# ML estimates for real and hypothetical materials

ML-r²SCAN+rVV10 run on C18H12CoKBr2O2 (P-1) finished: electron band mass = 11.3 mₑ
ML-r²SCAN with HSE06's shift run on a-TeO₂-Y₂O₃-SrO (molar ratio 66.3:20.5:13.3) (remark: a learned potential made the glass; this method failed a lab check) finished: estimated Tauc gap = 3.83 eV
ML-r²SCAN+rVV10 with HSE06 band edges run on ruthenium aluminide (110)/disilicon dinitride oxide (110) finished: φBn = 4.14 eV
ML-r2SCAN run on ScPt₃ contact to AlGaN₂(101̄0) finished: interfacial energy σ = 1.29 J/m^2